Estimates for ideal, clean interfaces

Formula & Theory & Remark & Work of separation [J/m^2] \\
\hline
Pmmn RuB2(001) on Fm-3m Au(111) & surrogate r2SCAN+rVV10 & - & 2.71 \\
Ni$_2$Si (100)/KSmS$_2$ (0001) & surrogate r2SCAN+rVV10 & this method failed a lab check: work of separation & 0.44 \\
Fm-3m Ir2P(110) on Fm-3m Mg2Sn(110) & surrogate r2SCAN+rVV10 & this method failed a lab check: work of separation & 2.55 \\
cubic CuI (110)/ZnTiO$_3$ (10-14) & surrogate r2SCAN+rVV10 & - & 0.42 \\
ScPt (111)/SnO$_2$ (100) & surrogate r2SCAN+rVV10 & this method failed a lab check: work of separation & 2.68 \\
CaWO$_4$ (112)/RbLuO$_2$ (10-14) & surrogate r2SCAN+rVV10 & - & 0.85 \\
TiS$_3$ (10-1)/ZnF$_2$ (100) & surrogate r2SCAN+rVV10 & - & 0.45 \\
FeAs$_2$ (001)/CaZnF$_4$ (101) & surrogate r2SCAN+rVV10 & - & 0.91 \\
Sn (100) on an orthorhombic perovskite-structured YAlO$_3$ (001) substrate & surrogate r2SCAN+rVV10 & this method failed a lab check: a work of adhesion's change between two substrates & 0.6 \\
I41/amd Sn(101) on I41/amd MoB(001) & surrogate r2SCAN+rVV10 & - & 2.26 \\
IrGe (011)/NaCl (100) & surrogate r2SCAN+rVV10 & this method failed a lab check: work of separation & 0.38 \\
TaN (11-20) [P-6m2]/CuSe$_2$ (010) & surrogate r2SCAN+rVV10 & - & 2.6 \\
Co$_2$FeSi (111)/AgAuF$_4$ (112) & surrogate r2SCAN+rVV10 & this method failed a lab check: work of separation & 2.95 \\
Fm-3m Cu(111) on Fm-3m Co2FeAl(100) & surrogate r2SCAN+rVV10 & - & 3.53 \\
HfH$_2$ (101)/IrGe (001) & surrogate r2SCAN+rVV10 & - & 3.15 \\
BaZnF$_4$ (110)/trigonal Si$_3$N$_4$ (10-10) & surrogate r2SCAN+rVV10 & - & 1.94 \\
WC (10-10)/AlP (110) & surrogate r2SCAN+rVV10 & this method failed a lab check: work of separation & 2.05 \\
Fd-3m MgRh2O4(110) on Fm-3m BaF2(110) & surrogate r2SCAN+rVV10 & - & 1.37 \\
GaSb (111)A/Ag$_2$BaS$_2$ (0001) & surrogate r2SCAN+rVV10 & - & 0.74 \\
Cmcm TiSi2(021) on P63/m Si3N4(10-10) & surrogate r2SCAN+rVV10 & this method failed a lab check: work of separation & 1.96 \\
YbHg (110)/SrS (100) & surrogate r2SCAN+rVV10 & this method failed a lab check: work of separation & 0.79 \\
Im-3m K(110) on P3121 B2O3(01-11) & surrogate r2SCAN+rVV10 & this method failed a lab check: work of separation & 0.58 \\
Cmc21 Bi2SiO5(110) on F-43m SiGe(110) & surrogate r2SCAN+rVV10 & - & 1.89 \\
MoP (0001)/V$_6$C$_5$ (0001) & surrogate r2SCAN+rVV10 & - & 6.01 \\